Students should remember that Sn6GeO8 (P6_3mc) has an ML-estimated in-plane lattice constant of 9.20 ångströms.
The ML-estimated lattice constant a of BAsRh3 (P6/mmm) is roughly 7.2 ångströms.